Output of a DFT surrogate for materials that may not exist:

ML-r²SCAN run on cubic HfGe [Pm3̄m, no. 221] finished: reflectance at 450 nm = 50.8 %
ML-r²SCAN run on orthorhombic Sc₃Mn₂Al₄Co₂ [Pmm2, no. 25] finished: reflectance at 450 nm = 51.1 %
ML-r²SCAN run on tetragonal CaPtGe₃ [I4mm, no. 107] finished: reflectance at 450 nm = 53.1 %
ML-r²SCAN run on tetragonal NdCu₄Al₈ [I4/mmm, no. 139] finished: reflectance at 450 nm = 65.9 %
ML-r²SCAN run on tetragonal MgCa₂Ga₂ [P4/mbm, no. 127] finished: reflectance at 450 nm = 53.3 %
ML-r²SCAN run on tetragonal LaAg₃Sc [I4mm, no. 107] finished: reflectance at 450 nm = 46.8 %
ML-r²SCAN run on trigonal Ac₅Ag₁₂Ir₃Rh₂Au₃ [P31m, no. 157] finished: reflectance at 450 nm = 51.8 %
ML-r²SCAN run on ScF4Se8 [R-3m] finished: reflectance at 450 nm = 26.2 %
ML-r²SCAN run on orthorhombic Ca₃AlGa [Cmcm, no. 63] finished: reflectance at 450 nm = 50.5 %
ML-r²SCAN run on rhombohedral Y₂MgCu₉ [R3̄m, no. 166] finished: reflectance at 450 nm = 55.4 %
ML-r2SCAN+rVV10 run on rhombohedral ordered InS₀.₅Se₀.₅ [R3̄m, no. 166] finished: reflectance at 450 nm = 35.1 %
ML-r²SCAN run on tetragonal BaIr₂B₂N [I4/mmm, no. 139] finished: reflectance at 450 nm = 42.7 %